Surrogate-model predictions

- Im-3m Mo(110) on Pm-3n Nb3Au(111): ML-estimated r2SCAN+rVV10 work of separation 4.41 J/m²
- cubic ZnTe(111)B covered by rhombohedral ZnTiO3(0001): ML-estimated r2SCAN+rVV10 work of separation 0.96 J/m²
- tetragonal NbGa3(001) covered by hexagonal AlTi4N3(0001): ML-estimated r2SCAN+rVV10 work of separation 4.47 J/m²
- cubic MgCu2(100) covered by tetragonal In(001): ML-estimated r2SCAN+rVV10 work of separation 2.1 J/m²
- Tl(0001) on top of RuO2(101): ML-estimated r2SCAN+rVV10 (remark: this method has passed no lab check, and failed one on pairs that react) work of separation 1.05 J/m²
- cubic YSe(100) covered by tetragonal CoGa3(001): ML-estimated r2SCAN+rVV10 work of separation 1.75 J/m²
- Fm-3m Rh(100) on Fm-3m NiSi2(111): ML-estimated r2SCAN+rVV10 work of separation 4.63 J/m²
- tetragonal BaZrN2(001) covered by cubic YbIn(100): ML-estimated r2SCAN+rVV10 (remark: this method failed a lab check: work of separation) work of separation 1.07 J/m²